Estimated by a model fitted to DFT

ML-r2SCAN+rVV10 predicts that a film of Pt(001) on V-ended VB₂(0001) (aluminium diboride structure) (remark: this method has passed no lab check, and failed one on pairs that react) has a work of interfacial separation per unit area of 6.24 J/m2. ML-r2SCAN+rVV10 predicts that Fm-3m HfO2(111) on R-3m BaGeF6(11-20) has an interface separation energy of 0.67 J/m2. ML-r2SCAN+rVV10 predicts that the AlB₂(101̄1)/NaN₃(112̄0) interface (remark: this method failed a lab check: work of separation) has an interface separation energy of 0.54 J/m2. ML-r2SCAN+rVV10 predicts that the Ca₂SnO₄(010)/CaMg₂N₂(0001) interface has an interface separation energy of 1.59 J/m2. ML-r2SCAN+rVV10 gives a film of La(001) on RuO₂(110) (rutile structure) (remark: this method has passed no lab check, and failed one on pairs that react) a work of interfacial separation per unit area of 4.85 J/m2. ML-r2SCAN+rVV10 predicts that Fm-3m VN(100) on Ccce AuSn4(010) has an interface separation energy of 0.78 J/m2. ML-r2SCAN+rVV10 gives the TaB₂(101̄1)/Ti₃SiC₂(0001) interface an interface separation energy of 4.58 J/m2. ML-r2SCAN+rVV10 gives the Ta(111)/AgAlSe₂(110) interface (remark: this method failed a lab check: work of separation) an interface separation energy of 2.42 J/m2.